Rough figures, taken from calculations and perturbed at random

monoclinic HfO2 [P21/c], N on O's site
functional: approximate HSE06
+4/+2 thermodynamic level (from VBM): 1.54 eV

α-Al2O3 [R-3c], C on Al's site next to Ge on Al's site
functional: approximate HSE06
remark: C_Al–Ge_Al(-2) has rearranged away from the named sites; the host may rearrange around C_Al–Ge_Al(-2)
location of ε(0/-2) above the valence band edge: 5.43 eV

monoclinic ZrO2, substitutional Ti on the Zr sublattice beside a Sr_Zr substitution
functional: approximate HSE06
remark: the host may rearrange around Sr_Zr–Ti_Zr(0)
0/-2 charge-state transition energy above the VBM: 1.26 eV